Compound & Symmetry & Method & Predicted band gap [eV] \\
\hline
Zn4Ta2O9 & P-3c1 & ML-HSE06 hybrid DFT & 4.83 \\